Estimates for ideal, clean interfaces

ML-predicted r2SCAN+rVV10 run on Ir (111)/SrO-terminated SrTiO₃ (001) stack (remark: this method failed a lab check: a work of adhesion's change between two substrates) finished: ideal work of separation = 0.96 J m-2
ML-predicted r2SCAN+rVV10 run on film of hexagonal LiO (10-10) on orthorhombic CaSc₂O₄ (100) finished: ideal work of separation = 1.04 J m-2
ML-predicted r2SCAN+rVV10 run on film of fcc Pb (111) on tetragonal TiAlN₂ (110) [rock salt (100)] finished: ideal work of separation = 0.76 J m-2
ML-predicted r2SCAN+rVV10 run on film of trigonal Sc₂C (01-11) on cubic Rb₂S (110) (remark: this method failed a lab check: work of separation) finished: ideal work of separation = 0.79 J m-2